Estimates, from a fitted model

For each compound: ML-estimated direct bandgap [eV]; ML-estimated band gap E_g [electron volts]; ML-estimated enthalpy of formation [eV/atom]
PrAsSe, 0.9 0.9 -1.64
SbH12C6Te2Cl3, 3.3 2.6 -0.10
Ga1.86Fe0.14O3, 4.2 4.0 -2.19
Zn0.74Co0.26S, 2.6 2.7 -0.88
K4Na5Ru2NCl14, 2.4 2.0 -1.59
GdSI, 3.2 3.6 -2.05
GaBi0.01P0.99, 2.4 2.2 -0.50
ScTmCuS3 (Cmcm, orthorhombic), 1.9 1.7 -1.83
Ca(BTe2)2, 1.3 1.4 -0.40
K2NiC2 (P-3m1, trigonal), 2.0 1.9 0.02
Bi1.5As0.5S3, 1.5 1.3 -0.27
Li5SnAs3, 1.3 0.9 -0.64
Ba3Ag2Sn2Se8, 1.8 1.6 -1.18
Ca1.85Sr0.15AsI, 2.7 2.4 -1.62
Rb2AgBi(IBr2)2, 2.4 2.1 -1.12
InGa3Mo2As8, 1.2 0.9 -0.27
Bi0.6La1.4S3, 1.8 1.4 -1.78
Li2AgBiBr6, 2.9 2.4 -1.07
Be2Ge, 2.4 0.9 -0.09
Cs4HgP2, 1.6 1.4 -0.51
As2HgS4, 2.1 2.1 -0.19
Ge0.07Sn0.93S, 1.3 1.1 -0.50
Sb0.7Ga1.3NiO4.13, 3.6 3.1 -1.78
As4K2O11, 4.8 4.2 -1.65
YbP12 (Fm-3m), 0.9 0.51 -0.29
Al3Co2Ag3S8, 2.1 2.3 -0.79
Sn0.41Ge0.59S, 1.4 1.4 -0.45
ZnS3, 2.9 2.5 -0.45
Cu0.01In0.99P, 1.5 1.4 -0.35
C3N, 3.0 2.8 0.19
Al0.82In0.18P, 2.6 2.4 -0.70
CaCu3Sn4O12, 2.9 2.4 -1.77